1. orthorhombic Pd<sub>2</sub>BO [Cmcm, #63], O<sub>i</sub> diffusion, path: the easiest: ML-r2SCAN on a learned potential's paths barrier height for migration 1.14 eV
2. monoclinic Li<sub>4</sub>SnPd<sub>2</sub>Rh [Pm, #6]: ML-r²SCAN formation energy from the elements -0.44 eV/atom
3. tetragonal Ca<sub>3</sub>NiO<sub>4</sub> [I4/mmm, #139]: ML-r2SCAN+U shear modulus of elasticity 87 GPa
4. 58.7Al<sub>2</sub>O<sub>3</sub>–41.3SrO glass (mol%): ML-r²SCAN (remark: a learned potential made the glass) predicted gap with tail states 3.94 eV
5. In<sub>0.9375</sub>Al<sub>0.0625</sub>As<sub>0.5625</sub>P<sub>0.4375</sub>/In<sub>0.5625</sub>Al<sub>0.4375</sub>As<sub>0.6875</sub>Sb<sub>0.3125</sub>, (001) orientation, at the in-plane lattice constant of InP: ML-HSE06 + SOC (remark: this method failed a lab check) valence band step from In<sub>0.5625</sub>Al<sub>0.4375</sub>As<sub>0.6875</sub>Sb<sub>0.3125</sub> to In<sub>0.9375</sub>Al<sub>0.0625</sub>As<sub>0.5625</sub>P<sub>0.4375</sub> -0.39 eV
6. trigonal La<sub>2</sub>V<sub>7</sub> [P-3m1, #164]: ML-r²SCAN ħω_p 2.20 eV
7. C<sub>68</sub>Ta<sub>22</sub>H<sub>10</sub> glass (mass density 2.616 g cm⁻³): ML-r2SCAN+rVV10 (remark: a learned potential made the glass) ΔE<sub>form</sub> 0.26 eV/atom
8. triclinic Mn<sub>3</sub>Ga<sub>4</sub>V<sub>6</sub>O<sub>24</sub>(010) surface [P-1, #2], from the bulk band edges: ML-r2SCAN+U ionization energy 6.57 eV